Rough figures, taken from calculations and perturbed at random.

Result for substitutional Se on the N site at the Al<sub>0.25</sub>Ga<sub>0.75</sub>N/GaN(0001) interface (2.85 x 10^14 cm^-2), approximate r²SCAN level, dopant energy in bulk Al<sub>0.25</sub>Ga<sub>0.75</sub>N relative to bulk GaN: 0.2 eV.
In the approximate r²SCAN description of substitutional Be on Ge or Si sites at the Ge/Si(110) interface (1.59 x 10^14 cm^-2), the transfer energy from bulk Si to bulk Ge is about -1.43 eV.
Going by approximate HSE06, the transfer energy from bulk Si to bulk Ge for substitutional Se on Ge or Si sites at the Ge/Si(110) interface (1.59 x 10^14 cm^-2) should be about -0.2 eV.
This section concerns Se substituting for Ge or Si at the Si<sub>0.5</sub>Ge<sub>0.5</sub>/Si(110) heterointerface (1.19 x 10^14 cm^-2) (remark: the alloy is an ordered stand-in), whose partition energy ΔE<sub>part</sub> (Si<sub>0.5</sub>Ge<sub>0.5</sub> − Si) in approximate r²SCAN is about -0.04 eV.
The approximate r²SCAN prediction for the partition energy ΔE<sub>part</sub> (Si<sub>0.75</sub>Ge<sub>0.25</sub> − Si) of In substituting for Ge or Si at the Si<sub>0.75</sub>Ge<sub>0.25</sub>/Si(110) heterointerface (1.19 x 10^14 cm^-2) (remark: the alloy is an ordered stand-in) is -0.10 eV.
With exchange and correlation described by approximate r²SCAN, the transfer energy from bulk Si to bulk Ge for Be in place of Ge or Si at the interface of Ge on Si(001) (1.69×10¹⁴ per cm²) is -1.3 eV.
Entry for Si in place of Al or In at the interface of In0.5Al0.5As on InP(001) (1.43×10¹⁴ per cm²): approximate r²SCAN dopant energy in bulk In<sub>0.5</sub>Al<sub>0.5</sub>As relative to bulk InP = about 0.20 eV.
For the partition energy ΔE<sub>part</sub> (Si<sub>0.5</sub>Ge<sub>0.5</sub> − Si) for Tl substituting for Ge or Si at the Si<sub>0.5</sub>Ge<sub>0.5</sub>/Si(110) heterointerface (1.19 x 10^14 cm^-2) (remark: the alloy is an ordered stand-in), the approximate r²SCAN value is about -0.2 eV.
At the approximate HSE06 level, the dopant energy in bulk In<sub>0.5</sub>Ga<sub>0.5</sub>As relative to bulk InP for iron substituted for gallium or indium at the interface between In<sub>0.5</sub>Ga<sub>0.5</sub>As and the InP(001) substrate (1.43 x 10^14 cm^-2) is 0.10 eV.
The approximate r²SCAN prediction for the transfer energy from bulk Si to bulk Ge of S in place of Ge or Si at the interface of Ge on Si(110) (1.59×10¹⁴ per cm²) is about -0.22 eV.
We consider Zn substituting for Al, Ga or In at the In<sub>0.5</sub>Al<sub>0.5</sub>P/In<sub>0.5</sub>Ga<sub>0.5</sub>P(001) interface (1.55 x 10^14 cm^-2), for which the approximate r²SCAN dopant energy in bulk In<sub>0.5</sub>Al<sub>0.5</sub>P relative to bulk In<sub>0.5</sub>Ga<sub>0.5</sub>P is 0.22 eV.
According to approximate r²SCAN, the transfer energy from bulk Si to bulk Ge for substitutional B on Ge or Si sites at the Ge/Si(111) interface (1.95 x 10^14 cm^-2) equals -0.7 eV.
[approximate r²SCAN] The dopant energy in bulk Al<sub>0.5</sub>Ga<sub>0.5</sub>As relative to bulk GaAs for substitutional O on the As site at the Al<sub>0.5</sub>Ga<sub>0.5</sub>As/GaAs(001) interface (1.56 x 10^14 cm^-2) is about -0.99 eV.
For reference, the approximate r²SCAN partitioning energy (bulk Si minus bulk Si<sub>0.75</sub>Ge<sub>0.25</sub>) for Br_i at the Si/Si<sub>0.75</sub>Ge<sub>0.25</sub>(001) heterointerface (1.66 x 10^14 cm^-2) (remark: the alloy is an ordered stand-in) is about -0.01 eV.
Note that the approximate r²SCAN dopant energy in bulk In<sub>0.25</sub>Ga<sub>0.75</sub>As relative to bulk GaAs for P in place of As at the interface of In0.25Ga0.75As on GaAs(001) (1.56×10¹⁴ per cm²) is about 0.0 eV.
Modelling Ge on (001)-oriented Si<sub>0.25</sub>Ge<sub>0.75</sub> with Sn occupying Ge or Si lattice sites at the interface (1.59 x 10^14 cm^-2) (remark: the alloy is an ordered stand-in) with approximate HSE06, one finds that the partitioning energy (bulk Ge minus bulk Si<sub>0.25</sub>Ge<sub>0.75</sub>) is about -0.02 eV.
The short answer is that the approximate r²SCAN partition energy ΔE<sub>part</sub> (Si<sub>0.5</sub>Ge<sub>0.5</sub> − Ge) for Si<sub>0.5</sub>Ge<sub>0.5</sub> on Ge(001) with a substitutional Tl impurity (Ge or Si site) at the interface (1.55 x 10^14 cm^-2) (remark: the alloy is an ordered stand-in) is about 0.2 eV.
